# Approximate values from a learned model for materials that may not exist (not first-principles results)

1. Ga₂MgPd₂ (space group Immm): ML-r2SCAN meta-GGA minimum plasma frequency 5.42 eV
2. Ca₂Ir₂Zn₃ (space group C2/m): ML-r2SCAN meta-GGA minimum plasma frequency 2.86 eV
3. Hf3Tc2Au (space group P4/mmm): ML-r2SCAN meta-GGA minimum plasma frequency 3.94 eV
4. Ba₂Ga₂Sb₂P (space group P-1): ML-r²SCAN+rVV10 minimum plasma frequency 0.94 eV
5. Sc4MgInGa2 (space group R-3m): ML-r2SCAN meta-GGA minimum plasma frequency 2.69 eV
6. MgAuGa₂ (space group Cmcm): ML-r2SCAN meta-GGA minimum plasma frequency 5.27 eV
7. SrSc₆Ag₆Sn₃P₃ (space group R3m): ML-r2SCAN meta-GGA minimum plasma frequency 1.36 eV
8. MnIrPt₆ (space group C2/m): ML-r2SCAN meta-GGA minimum plasma frequency 2.67 eV
9. AgIn4As3 (space group P-3m1): ML-r²SCAN+rVV10 minimum plasma frequency 1.66 eV
10. SnZrS2 (space group P63/mmc): ML-r2SCAN meta-GGA minimum plasma frequency 2.78 eV
11. SrYZn4Cu2Au4 (space group C2): ML-r2SCAN meta-GGA minimum plasma frequency 3.89 eV
12. La₂Au₄GaSi₃ (space group P-4m2): ML-r2SCAN meta-GGA minimum plasma frequency 3.74 eV
13. Fe₈Pt₂Sn (space group C2/m): ML-r2SCAN meta-GGA minimum plasma frequency 4.75 eV
14. YI2 (space group I4/mmm): ML-r²SCAN+rVV10 minimum plasma frequency 0.39 eV
15. La₅Zn₅Au₂ (space group C2/m): ML-r2SCAN meta-GGA minimum plasma frequency 2.35 eV
16. La₄Ga₆Fe₅Ni₅ (space group Cm): ML-r2SCAN meta-GGA minimum plasma frequency 1.40 eV